About these data: all values are estimated by a machine-learned model of the named method and are neither calculated nor measured. Some random noise has been added.

In the case of W(110) on Nb2O5(110) with 4.8 sulfur atoms per square nanometre trapped beneath the film (remark: this method failed a lab check: a work of adhesion's change between two substrates), the relaxed film-substrate work of separation from ML-r²SCAN+rVV10 is about 0.7 J/m^2.
We consider a film of Au(111) on OsO2(110) with carbon at an areal density of 2.1 nm^-2 at the interface (remark: not checked against measurements), for which the ML-r²SCAN work of adhesion (energy per area to part the interface into relaxed surfaces, leaving the impurity where the energy is lower) is 0.5 J/m^2.
The ML-r²SCAN value of the bulk-to-interface segregation energy for a substitutional boron atom at the interface between Y2C and Si(100) (remark: an idealized interface) is about -1.1 eV.
Method: ML-HSE06; property: E$_b$ for neutral defects (positive if bound); structure: a defect pair of P on the O site and Ru in an interstitial position in α-quartz GeO$_2$; value: 3.80 eV.
In the case of the silver interstitial at the interface that SiGe(100) forms with La5Si3 (remark: an idealized interface), the segregation energy (energy change on moving the dopant from inside the semiconductor to its most stable interface site) from ML-r²SCAN is -2.9 eV.
System: a single chromium interstitial at the Al/Si(111) interface (remark: an idealized interface); functional: ML-r²SCAN; segregation energy (dopant energy at the best interface site minus that inside the semiconductor): -2.1 eV.
